Surrogate-model predictions for possibly hypothetical materials (not calculations):

compound; space group; theory; refractive index at 589 nm (across c)
copper magnesium iron oxide Cu₃MgFe₈O₁₆; P4̄m2; ML-r²SCAN+U shifted to the HSE06 gap; 2.36
strontium molybdenum nitride Sr₆Mo₃N₁₄; P3; ML-r²SCAN+U shifted to the HSE06 gap; 2.73
AgLiGe₂F₆; R3̄; ML-r²SCAN shifted to the HSE06 gap; 1.69
rubidium bismuth bromide Rb₃Bi₂Br₉; P3̄m1; ML-r²SCAN+rVV10 shifted to the HSE06 gap; 2.17
K₂CdSe₂O₆; R3̄m; ML-r²SCAN shifted to the HSE06 gap; 1.84
Tl₂GeSnCl₆; R3̄; ML-r²SCAN+rVV10 shifted to the HSE06 gap; 2.39
sodium niobium sulfide Na₃NbS₄; P4̄2₁c; ML-r²SCAN shifted to the HSE06 gap; 2.34
ZnSrAsH; P3m1; ML-r²SCAN shifted to the HSE06 gap; 3.46
W₃CuGd₄Ca₈O₂₄; I4/mmm; ML-r²SCAN shifted to the HSE06 gap; 2.08
yttrium manganese gallium sulfide Y₃MnGaS₇; P6₃; ML-r²SCAN shifted to the HSE06 gap; 2.64
rubidium dysprosium sulfide RbDyS₂; R3̄m; ML-r²SCAN shifted to the HSE06 gap; 2.26
magnesium zirconium platinum antimonide Mg₂ZrPt₄Sb₄; I4̄2m; ML-r²SCAN shifted to the HSE06 gap; 4.46
Na2CaSnCl6; R3; ML-r²SCAN shifted to the HSE06 gap with spin–orbit coupling; 1.86
V₂GaCs₂RbO₈; P3̄; ML-r²SCAN+U shifted to the HSE06 gap; 1.86
lithium thallium nickel chloride LiTlNiCl₆; P4₂nm; ML-r²SCAN+U shifted to the HSE06 gap; 2.02
potassium vanadium oxide K₃V₅O₁₄; P31m; ML-r²SCAN shifted to the HSE06 gap; 2.22